Approximate values: calculated results with some random noise added.

With the approximate HSE06 functional, the E_bind (Fermi energy at mid-gap, energy released on pairing) for the Zr_Ga–V_Ga center in beta-gallium sesquioxide (C2/m, no. 12) (remark: Zr_Ga–v_Ga can rearrange into a lower defect; the host may rearrange around v_Ga(-2); v_Ga can rearrange into a lower defect) works out to about 1.21 eV.
Estimated ΔE_seg (bulk reference) for a-Ni0.50Si0.50/Si contact sample #3 with Si-site C in the film (site #2, neighbors 3 × Ni, 2 × Si) (approximate r2SCAN (VASP, relaxed, force limit: 0.015)): about 0.04 eV.
Applied to the phosphorus dopant replacing silicon at site 4 of atomic plane 4 (coordinated by 4 Si) at the interface between silicon and amorphous Ti0.50Si0.50, sample 14, approximate HSE06 + spin-orbit coupling gives the change in n-type Schottky barrier height as about -0.47 eV.
In this work, the (1-/2-) CTL above the VBM for the N_O–Zn_Ga center in indium gallium zinc oxide (P2/m, no. 10, chemically ordered alloy) at the approximate r2SCAN level is about 2.08 eV.
This section concerns CuPd(110)/rock salt-structured strontium oxide (001) (remark: this method failed a lab check: a work of adhesion's change between two substrates), whose ideal work of separation in approximate r2SCAN+rVV10 is 1.4 J/m².
Approximate HSE06 predicts the E_bind ((Ca_Hf–N_O)^{4+} from Ca_Hf^{0} + N_O^{4+}, energy released on pairing) for the Ca_Hf–N_O center in monoclinic hafnium(IV) oxide (P21/c, no. 14) (remark: the host may rearrange around Ca_Hf–N_O(+4); Ca_Hf–N_O(+4) may not be converged; the host may rearrange around Ca_Hf(0)) to be 1.89 eV.
With exchange and correlation described by approximate r2SCAN, the impurity segregation energy (interface minus bulk In0.25Ga0.75As) for N_As at the In0.25Ga0.75As/GaAs(001) interface (0.78 x 10^14 cm^-2) is about -0.02 eV.
Note on tungsten disulfide (0001) covered by BaMg2P2(0001): electron barrier from WS2 into BaMg2P2 with approximate r2SCAN+rVV10 with HSE06 band edges is about 1.05 eV.
Question: For diffusion of interstitial Ti in ordered crystalline indium gallium zinc oxide (P2/m, no. 10, q=+4) (remark: In r2SCAN a form with the displaced host atom further from the guest, or the host further rearranged, lies up to 0.9 eV below the lowest compact form), what is the upper bound on the 3D migration barrier in approximate r2SCAN? Answer: about 2.67 eV.
For Cmcm Pd3Te2(010) on I-42d ZnSiAs2(100) (remark: this method failed a lab check: a barrier's change between two metals on one substrate), the Schottky barrier to the conduction band at the approximate r2SCAN+rVV10 with HSE06 band edges level of theory is about 1.0 eV.
With the approximate HSE06 functional, the E_bind (neutral pair from neutral constituents, energy released on pairing) for the Hf_Zr–Nb_Zr center in monoclinic zirconium(IV) oxide works out to -0.49 eV.
